Approximate values from a learned model for real and hypothetical materials (not first-principles results)

When CrLa2O5(103) (Pnma, #62) is calculated with ML-r2SCAN, the IP is 4.35 eV.
When Li6NBr3(210) (Fm-3m, #225) is calculated with ML-r2SCAN+rVV10, the IP is 4.14 eV.
We ran ML-r2SCAN+rVV10 on silicon disulfide(110) (Ibam, #72) and found that its IP is 6.47 eV.
When the (001) surface of Cs2TlSnBiTe8 (P21) is calculated with ML-r2SCAN, the IP is 4.26 eV.
We ran ML-r2SCAN on the (010) surface of GaBP2 (Pmc21) and found that its IP is 5.18 eV.
When the (010) surface of SnSi3C4 (Pmc21) is calculated with ML-r2SCAN, the IP is 5.00 eV.
We ran ML-r2SCAN on MgHgOS(100) (I212121, #24) and found that its IP is 5.97 eV.
We ran ML-r2SCAN on Be7SiN6(010) (C222, #21) and found that its IP is 5.51 eV.
When PdLi2O3(010) (Cm, #8) is calculated with ML-r2SCAN, the IP is 5.46 eV.
We ran ML-r2SCAN on the (0001) surface of K2Zn2AsRuF9 (P63/mmc) and found that its IP is 4.33 eV.
When the (21-1) surface of YB3O6 (C2/c) is calculated with ML-r2SCAN+rVV10, the IP is 6.98 eV.
When sodium pyrosulfate(100) (C2/c, #15) is calculated with ML-r2SCAN, the IP is 7.64 eV.